# A fitted model's guesses for real and hypothetical materials (not simulated directly)

[ML-r²SCAN with HSE06 band edges] triclinic Cs8Sm3CuSi3S15 (space group P-1), Al atom occupying a Si lattice site (remark: further charges may be stable; 4f levels left out): (0/−) charge transition level above the VBM = 0.96 eV
[ML-r²SCAN with HSE06 band edges] orthorhombic Y3AlO6 (space group Cmc21), Mg atom occupying an Al lattice site (remark: further charges may be stable): (0/−) charge transition level above the VBM = 1.12 eV
[ML-DD-RSH-CAM] MgCdSi2P4 (space group I-4), Ge on P's site (remark: further charges may be stable): (0/−) charge transition level above the VBM = 1.10 eV
[ML-HSE] tetragonal Cu2GaAlTe4 (space group I-4), N atom occupying a Te lattice site (remark: further charges may be stable): (0/−) charge transition level above the VBM = 0.03 eV
[ML-r²SCAN with HSE06 band edges] Zn3Se2S (space group Cc), Li on Zn's site (remark: further charges may be stable): (0/−) charge transition level above the VBM = 0.12 eV
[ML-r²SCAN with HSE06 band edges] tetragonal Cu4SiP8 (space group I41/a), C atom occupying a P lattice site (remark: further charges may be stable): (0/−) charge transition level above the VBM = 0.12 eV
[ML-HSE] cubic Ga3AlSb4 (space group P-43m), Te atom occupying a Sb lattice site (remark: further charges may be stable): (0/−) charge transition level above the VBM = 1.23 eV
[ML-r²SCAN with HSE06 band edges] orthorhombic magnesium orthostannate (space group Imma), vacancy on the Sn sublattice (remark: further charges may be stable): (0/−) charge transition level above the VBM = 2.08 eV
[ML-r²SCAN with HSE06 band edges] YTaO4 (space group P2/c), Nb on Ta's site (remark: further charges may be stable): (0/−) charge transition level above the VBM = 4.61 eV
[ML-r²SCAN+rVV10 with HSE06 band edges] tetragonal MgCdSn2Sb4 (space group I-4), vanadium atom occupying a Sn lattice site (remark: further charges may be stable): (0/−) charge transition level above the VBM = 0.23 eV
[ML-HSE] cubic InAl3N4 (space group P-43m), Mg atom occupying an Al lattice site (remark: further charges may be stable): (0/−) charge transition level above the VBM = 0.63 eV
[ML-r²SCAN with HSE06 band edges] CrVO4-type ferric vanadate, vanadium self-interstitial (remark: further charges may be stable): (0/−) charge transition level above the VBM = 3.12 eV
[ML-DD-RSH-CAM] W2MoS6 (space group P-6m2), S on Mo's site (remark: further charges may be stable): (0/−) charge transition level above the VBM = 0.86 eV
[ML-r²SCAN+rVV10 with HSE06 band edges] monoclinic ZnSnSbAs (space group Cc), Li atom occupying a Zn lattice site (remark: further charges may be stable): (0/−) charge transition level above the VBM = 0.01 eV
[ML-r²SCAN with HSE06 band edges] Ba2ZnMoO6 (space group Fm-3m), Nb on Mo's site (remark: further charges may be stable): (0/−) charge transition level above the VBM = 0.70 eV
[ML-HSE] monoclinic Ti3O3N2 (space group Cm), In atom occupying a Ti lattice site (remark: further charges may be stable): (0/−) charge transition level above the VBM = 0.46 eV
[ML-r²SCAN+rVV10 with HSE06 band edges] monoclinic BaB2Se4 (space group Cc), N atom occupying a Se lattice site (remark: further charges may be stable): (0/−) charge transition level above the VBM = 0.85 eV
[ML-r²SCAN with HSE06 band edges] monoclinic MgAlF5 (space group C2/c), Ti atom occupying an Al lattice site (remark: further charges may be stable): (0/−) charge transition level above the VBM = 8.23 eV
[ML-r²SCAN with HSE06 band edges] rhombohedral Sr6CaTi(BO3)6 (space group R-3), Li atom occupying a Sr lattice site (remark: further charges may be stable): (0/−) charge transition level above the VBM = 1.57 eV
[ML-r²SCAN+rVV10 with HSE06 band edges] LuS2 (space group Pnma), Mg on Lu's site (remark: further charges may be stable): (0/−) charge transition level above the VBM = 0.15 eV
[ML-r²SCAN with HSE06 band edges] tetragonal MgP2 (space group P43212), S atom occupying a P lattice site (remark: further charges may be stable): (0/−) charge transition level above the VBM = 1.58 eV
[ML-HSE] orthorhombic Cu3TaO4 (space group Pbcn), Ti atom occupying a Ta lattice site (remark: further charges may be stable): (0/−) charge transition level above the VBM = 0.40 eV
[ML-HSE] cubic Co3AlO6 (space group Ia-3), Mg atom occupying an Al lattice site (remark: further charges may be stable): (0/−) charge transition level above the VBM = 0.43 eV
[ML-r²SCAN with HSE06 band edges] tetragonal magnesium silicon arsenide (space group I-42d), Al atom occupying a Si lattice site (remark: further charges may be stable): (0/−) charge transition level above the VBM = 0.06 eV